Compound; Space group; Case; Functional; Remark; Result
Cs2TeSe2; Cmc21; (110) surface; ML-r²SCAN+rVV10; -; E_vac − E_VBM 3.85 eV
VOF₃ homobilayer; -; -; ML-r²SCAN+rVV10; this method failed a lab check; interfacial work of separation 0.230 J/m2
Na₃Tl(ZrO₃)₂; P2₁/c, no. 14; -; ML-r²SCAN; -; ε_s 22.4
Pd (111)/YVO₄ (100) stack; -; -; ML-r²SCAN+rVV10 with HSE06 band edges; -; E_c − E_F at the interface 0.81 eV
intermetallic MnCu₃; Pm-3m, no. 221; -; ML-GGA-PBEsol; -; ρ(300 K) 8.9 μΩ·cm
intermetallic Ta₉W; Cmmm, no. 65; -; ML-GGA-PBEsol; -; ρ(300 K) 15.5 μΩ·cm
YRhPdSb (yttrium rhodium palladium antimonide); F-43m, no. 216; -; ML-r²SCAN; -; plasma frequency 4.10 eV
monolayer Bi2Se3 on TiC(100); -; -; ML-r²SCAN+rVV10; -; work of separation without relaxation 0.43 J/m2
RhPSe3S; C2/m; -; ML-r²SCAN+rVV10; without LO-TO splitting; highest-frequency Γ mode without LO–TO splitting 535 cm-1
PtTe/monolayer MoSSe (Se side down) contact; -; -; ML-r²SCAN+rVV10 with HSE06 band edges; this method failed a lab check; E_c − E_F at the interface 1.17 eV
SnS₂ (tin sulfide); P-3m1, no. 164; Sb_Sn defect; ML-r²SCAN+rVV10 with HSE06 band edges; further charges may be stable; transition level ε(0/-) measured from the VBM 1.80 eV
Ga (010)/Mo₂C (101) stack; -; -; ML-r²SCAN+rVV10; this method failed a lab check; ideal work of separation (W_sep) 2.98 J/m2
YRh₂B (yttrium rhodium boride); P6₂22, no. 180; (11-21) surface; ML-r²SCAN; -; surface energy σ 1.90 J/m2
Cr(110) on KCl(001) (rock salt structure); -; -; ML-r²SCAN+rVV10 with HSE06 band edges; -; E_c − E_F at the interface 1.82 eV
Pt₃Sn (111)/NbB (111) stack; -; -; ML-r²SCAN+rVV10; this method failed a lab check; ideal work of separation (W_sep) 3.84 J/m2
B-P-Ca-O glass (cation ratio B:P:Ca = 64:20:16); -; -; ML-r²SCAN+rVV10; a learned potential made the glass; formation energy E_f -2.65 eV per atom
Pd₆Ag₂Ge (palladium silver germanide); Cmm2, no. 35; -; ML-r²SCAN; -; E_f -0.19 eV per atom
BaZnBe₂F₈ (barium zinc beryllium fluoride); C2/m, no. 12; -; ML-HSE06; -; estimated electronic band gap 8.47 eV
SrCaO2; P3121; at 300 K; ML-r²SCAN; -; lattice contribution to thermal conductivity in the isotopically pure limit 3.7 W/(m·K)
monolayer PtSe2 on Cd(10-10); -; -; ML-r²SCAN+rVV10 with HSE06 band edges; this method failed a lab check; E_c − E_F at the interface 0.68 eV
intermetallic ZrCuSn₂; P4/nmm, no. 129; Cu and Sn on each other's sites, charge: 0; ML-r²SCAN; -; ΔE for site exchange of a nearby atom pair 1.41 eV
In₂MoB₂ (indium molybdenum boride); P4/mbm, no. 127; (310) surface; ML-r²SCAN; -; surface energy σ 0.79 J/m2
TiMnFeSn; F-43m; (100) surface; ML-r²SCAN; -; vacuum work function 3.75 eV
chalcopyrite BeGeAs₂; -; O_As defect; ML-r²SCAN with HSE06 band edges; further charges may be stable; transition level ε(0/-) measured from the VBM 0.53 eV